Calculated results with some random noise added

B on the Mg sublattice adjacent to B on the Mg sublattice in rock-salt MgO was studied in approximate HSE06, where its neutral complex dissociation energy equals 4.65 eV.
As on N's site next to Li on Ga's site in wurtzite GaN was studied in approximate HSE06 (remark: As_N–Li_Ga can rearrange into a lower defect), where its binding energy (positive if they attract) (As_N(0) + Li_Ga(0) → As_N–Li_Ga(0)) equals 2.54 eV.
Within approximate HSE06, a magnesium atom occupying a zinc site next to a fluorine atom at an interstitial site in InGaZnO4 [P2/m] (an ordered alloy) (remark: Mg_Zn–F_i(+1) can rearrange into a lower defect; Mg_Zn–F_i can rearrange into a lower defect; the host may rearrange around Mg_Zn–F_i(+1); F_i(+1) can rearrange into a lower defect; F_i can rearrange into a lower defect) is found to have a binding energy of the pair in charge state +1 of 0.01 eV.
Within approximate HSE06, Se on the S site next to substitutional W on the Mo sublattice in 2H-MoS2 [P63/mmc] is found to have a reaction energy gain for Se_S(0) + W_Mo(0) → Se_S–W_Mo(0) of -0.13 eV.
Within approximate HSE06, C on the B sublattice immediately neighbouring Si occupying one B site in hexagonal BN is found to have a charge-neutral pair binding energy of 0.81 eV.
A complex of an As_Te substitution and a missing Cd atom in zinc-blende CdTe [F-43m] was studied in approximate HSE06 (remark: As_Te–v_Cd(+2) can rearrange into a lower defect; As_Te–v_Cd can rearrange into a lower defect; the host may rearrange around As_Te(+1)), where its binding energy (positive if they attract) (As_Te(+1) + v_Cd(0) + h⁺ → As_Te–v_Cd(+2)) equals 2.49 eV.
A hydrogen interstitial beside tantalum replacing a hafnium atom in HfZrO4 [Pc] (an ordered alloy) was studied in approximate HSE06, where its reaction energy gain for Ta_Hf(0) + H_i(-1) → Ta_Hf–H_i(-1) equals 0.31 eV.
A vacant O site and the Hf-on-Al substitution on neighbouring sites in rhombohedral perovskite LaAlO3 was studied in approximate HSE06, where its stabilization energy of the pair in Hf_Al(+1) + v_O(0) + 2 e⁻ → Hf_Al–v_O(-1) equals 0.89 eV.
Substitutional Zr on the Hf sublattice beside Ti on the Hf site in monoclinic HfO2 was studied in approximate HSE06, where its binding energy of the neutral pair equals 0.25 eV.
Cu on Ga's site next to Ga on As's site in zinc-blende GaAs was studied in approximate HSE06 (remark: Cu_Ga–Ga_As can rearrange into a lower defect), where its E_B (neutral) equals 2.29 eV.
The Zr_Si-Cu_i complex in low quartz (SiO2) was studied in approximate HSE06, where its charge-neutral pair binding energy equals 0.58 eV.
Within approximate HSE06, interstitial F next to interstitial F in zinc-blende SiGe (an ordered alloy) (remark: F_i–F_i(0) can rearrange into a lower defect; F_i(+1) can rearrange into a lower defect; F_i can rearrange into a lower defect) is found to have a defect-pair binding energy for F_i(-1) + F_i(+1) → F_i–F_i(0) of 1.36 eV.
The Al_Si-F_O pair in HfSiO4 [I41/amd] was studied in approximate HSE06, where its binding energy at E_F = the valence band's top equals 0.56 eV.
Within approximate HSE06, a complex of fluorine at a carbon site and a vacancy on the silicon site in 4H-SiC (remark: v_Si can rearrange into a lower defect) is found to have an energy released by the reaction F_C(+1) + v_Si(0) → F_C–v_Si(+1) of 4.41 eV.
Within approximate HSE06, Bi on Si's site next to In on Si's site in silicon is found to have a binding energy (positive if they attract) (Bi_Si(+1) + In_Si(-1) → Bi_Si–In_Si(0)) of 0.4 eV.
Ge at a site normally held by Si in the first coordination shell of Ge occupying one Si site in β-Si3N4 [P63/m] was studied in approximate HSE06 (remark: Ge_Si–Ge_Si(-4) has rearranged away from the named sites; Ge_Si–Ge_Si(-4) may not be converged; some electrons of Ge_Si–Ge_Si(-4) may be the host's own), where its binding energy (positive if they attract) (Ge_Si(-2) + Ge_Si(-2) → Ge_Si–Ge_Si(-4)) equals -1.72 eV.